Estimates, from a fitted model

ML-estimated volume per atom [Å³]:
BaUGeO6 [P21/c] | 15.94